Estimates for ideal, clean interfaces

Calculations on SnS(100) [Pnma] with a Nb(100) [Im-3m] overlayer with ML-predicted r²SCAN+rVV10 (remark: this method failed a lab check: work of separation) yield a work of separation of 2.66 J/m2.
Calculations on TiGa3(001) [I4/mmm] with a ScB12(110) [Fm-3m] overlayer with ML-predicted r²SCAN+rVV10 yield a work of separation of 3.64 J/m2.
With ML-predicted r²SCAN+rVV10, we obtain for SnSe(010) [Cmcm] with a NbB(010) [Cmcm] overlayer (remark: this method failed a lab check: work of separation) a work of separation of 2.39 J/m2.
With ML-predicted r²SCAN+rVV10, we obtain for Fm-3m Co2FeAl(110) on C2/c Pd5B2(100) a work of separation of 3.59 J/m2.